Estimated by a model fitted to DFT

baddeleyite-type HfO2, 1NN complex of an extra N atom between lattice sites with Ca substituting for Hf by ML-HSE06 → binding energy for Ca_Hf(0) + N_i(+3) → Ca_Hf–N_i(+3) 1.04 eV
4H-SiC, nearest-neighbor pair of a hydrogen atom at an interstitial site and calcium at a silicon site by ML-estimated HSE06 → pair binding energy at total charge -1 2.6 eV